Estimated by a model fitted to DFT

ML-HSE06 run on corundum (Al2O3), nearest-neighbor pair of S on the O site and a Li_Al substitution finished: binding energy for Li_Al(0) + S_O(+2) → Li_Al–S_O(+2) = 4.31 eV
ML-HSE06 run on silicon, Cr_i-Mn_i pair finished: complex binding energy, Cr_i(+1) + Mn_i(0) → Cr_i–Mn_i(+1) = 0.94 eV
ML-HSE06 run on monoclinic HfO2, one Cu atom in an interstitial position directly beside P occupying one O site finished: energy gain upon P_O(+4) + Cu_i(+2) → P_O–Cu_i(+6) = -0.52 eV
estimated HSE06 run on tetragonal SrTiO3, F on the O sublattice immediately neighbouring the Si-on-O substitution (remark: shallow levels aren't counted) finished: +5/+1 level, VBM-referenced = 2.29 eV